Estimates for ideal, clean interfaces

[surrogate r2SCAN+rVV10] nickel monosilicide (011) (Pnma)/dicesium trisulfide (110) (Cmc21) (remark: this method failed a lab check: work of separation): work of separation = 0.7 J/m²
[surrogate r2SCAN+rVV10] VTc (100) (Pm-3m)/tungsten (100) (Im-3m): work of separation = 6.1 J/m²
[surrogate r2SCAN+rVV10] Ta2Se (001) (P4/nmm)/vanadium monoboride (111) (Cmcm): work of separation = 1 J/m²
[surrogate r2SCAN+rVV10] cadmium (0001) (P63/mmc)/lanthanum zirconate (110) (Fd-3m) (remark: this method failed a lab check: work of separation): work of separation = 0.5 J/m²
[surrogate r2SCAN+rVV10] YIr2 (100) (Fd-3m)/palladium silicide (10-10) (P-62m): work of separation = 3.5 J/m²
[surrogate r2SCAN+rVV10] thorium mononitride (100) (Fm-3m)/K2Pt (110) (Fm-3m) (remark: this method failed a lab check: work of separation): work of separation = 1.1 J/m²
[surrogate r2SCAN+rVV10] Fm-3m Pt(110) on P2/c GdTaO4(001) (remark: this method failed a lab check: work of separation): work of separation = 1.5 J/m²
[surrogate r2SCAN+rVV10] ScRh3 (100) (Pm-3m)/platinum tetrafluoride (010) (Fdd2) (remark: this method failed a lab check: work of separation): work of separation = 5 J/m²
[surrogate r2SCAN+rVV10] I4mm Pb2ZrTiO6(100) [perovskite (110)] on P42/mnm SnO2(100): work of separation = 2.3 J/m²
[surrogate r2SCAN+rVV10] Pd3Sn (100) (Pm-3m)/Hf3AlN (001) (Cmcm): work of separation = 4.6 J/m²
[surrogate r2SCAN+rVV10] zirconium carbide (001) with a molybdenum (110) overlayer (remark: this method has passed no lab check, and failed one on pairs that react): work of separation = 3.5 J/m²
[surrogate r2SCAN+rVV10] BaNbO3 (100) (Pm-3m)/hafnium digermanide (010) (Cmcm): work of separation = 2.1 J/m²
[surrogate r2SCAN+rVV10] Al(111) on BeO(11−20) (wurtzite structure) (remark: this method failed a lab check: a work of adhesion's change between two substrates): work of separation = 0.4 J/m²
[surrogate r2SCAN+rVV10] gallium arsenide (110) (F-43m)/zinc aluminum telluride (100) (I-4): work of separation = 0.3 J/m²
[surrogate r2SCAN+rVV10] B-terminated tantalum diboride (0001) with a CuPd (110) overlayer (remark: this method has passed no lab check, and failed one on pairs that react): work of separation = 3.5 J/m²
[surrogate r2SCAN+rVV10] PtSn (10-10) (P63/mmc)/tungsten disulfide (0001) (P63/mmc) (remark: this method failed a lab check: work of separation): work of separation = 0.4 J/m²
[surrogate r2SCAN+rVV10] cobalt disilicide (110) (Fm-3m)/magnesium chloride (0001) (P-3m1) (remark: this method failed a lab check: work of separation): work of separation = 0.3 J/m²
[surrogate r2SCAN+rVV10] indium(III) selenide (10-10) (P61)/chromium sulfide bromide (001) (Pmmn): work of separation = 0.2 J/m²
[surrogate r2SCAN+rVV10] nickel arsenide (10-10) (P63/mmc)/Ba3As14 (010) (P21/c) (remark: this method failed a lab check: work of separation): work of separation = 0.5 J/m²
[surrogate r2SCAN+rVV10] Si-terminated pentatungsten trisilicide (110) with a tantalum (110) overlayer (remark: this method has passed no lab check, and failed one on pairs that react): work of separation = 4.5 J/m²
[surrogate r2SCAN+rVV10] tungsten disilicide (101) (I4/mmm)/indium (101) (I4/mmm): work of separation = 1.6 J/m²
[surrogate r2SCAN+rVV10] Nb3B4 (001) (Immm)/BaMoO3 (100) (Pm-3m): work of separation = 3.2 J/m²
[surrogate r2SCAN+rVV10] cadmium sulfide (110) (F-43m)/lanthanum fluorosulfide (101) (P4/nmm): work of separation = 0.6 J/m²
[surrogate r2SCAN+rVV10] cadmium sulfide (10-10) (P63mc)/Cu2CdSiSe4 (010) (Pmn21): work of separation = 0.8 J/m²
[surrogate r2SCAN+rVV10] Ag(111) on TiO2-ended SrTiO3(001) (cubic perovskite structure) (remark: this method failed a lab check: a work of adhesion's change between two substrates): work of separation = 0.9 J/m²
[surrogate r2SCAN+rVV10] magnesium (0001) (P63/mmc)/ScRh3 (100) (Pm-3m): work of separation = 3.7 J/m²
[surrogate r2SCAN+rVV10] Th2N2Te (101) (I4/mmm)/lanthanum oxyselenide (0001) (P-3m1): work of separation = 0.9 J/m²
[surrogate r2SCAN+rVV10] hafnium nitride (100) (Fm-3m)/cesium hydride (110) (Fm-3m) (remark: this method failed a lab check: work of separation): work of separation = 0.9 J/m²
[surrogate r2SCAN+rVV10] Ta5B6 (010) (Cmmm)/arsenic (0001) (R-3m): work of separation = 1.4 J/m²
[surrogate r2SCAN+rVV10] Fm-3m Co2MnSi(110) on P4/nmm LaOF(100) (remark: this method failed a lab check: work of separation): work of separation = 1.2 J/m²
[surrogate r2SCAN+rVV10] Ti9Se2 (100) (Pbam)/cadmium selenide (11-20) (P63mc) (remark: this method failed a lab check: work of separation): work of separation = 2.4 J/m²
[surrogate r2SCAN+rVV10] P63/mmc WS2(0001) on Immm Rb2PtS2(011): work of separation = 0.3 J/m²